Surrogate-model predictions

Formula & Symmetry & System & Method & Remark & Result \\
\hline
HfO2 & Pca21 & Ni on Hf's site next to Si on O's site & ML-HSE06 hybrid DFT & shallow levels aren't counted & transition level above valence band (-4/-5) 5.46 eV \\
AlN & - & nearest-neighbor O$_{\mathrm{N}}$–Zr$_{\mathrm{Al}}$ pair & ML-estimated HSE06 hybrid DFT & shallow levels aren't counted & transition level above valence band (0/-1) 4.83 eV \\
sapphire (Al$_2$O$_3$) & - & nearest-neighbor Se$_{\mathrm{O}}$–Na$_{\mathrm{i}}$ pair & ML-HSE06 hybrid DFT & shallow levels aren't counted & transition level above valence band (+2/+1) 1.5 eV \\
Si & - & nearest-neighbor Co$_{\mathrm{i}}$–Mn$_{\mathrm{i}}$ pair & ML-predicted HSE06 hybrid DFT & shallow levels aren't counted & transition level above valence band (+2/+1) 0.56 eV \\
4H-SiC & - & nearest-neighbor Sn$_{\mathrm{C}}$–Te$_{\mathrm{Si}}$ pair & surrogate HSE06 hybrid DFT & shallow levels aren't counted & transition level above valence band (+2/0) 2.22 eV \\
monoclinic ZrO2 & P21/c & Cl on O's site next to interstitial Li & estimated HSE06 hybrid DFT & shallow levels aren't counted & transition level above valence band (+1/0) 4.82 eV \\
α-quartz SiO$_2$ & P3$_2$21 & nearest-neighbor C$_{\mathrm{Si}}$–Cr$_{\mathrm{i}}$ pair & surrogate HSE06 hybrid DFT & shallow levels aren't counted & transition level above valence band (-1/-2) 7.29 eV \\